Estimates, from a fitted model

# ML-estimated highest zone-centre phonon frequency [cm^-1]
Nd2(MoO4)3, 941
Cs2La6CoSnS13, 379
GaAs0.47P0.53, 366
lithium orthotitanate (Li4TiO4), 771
K2Ni3O10 [Pbca], 862
Ag2SrP4O12, 1231
Sr2Ni0.8Fe0.2SeO6, 792
BaMg2P2O8, 1166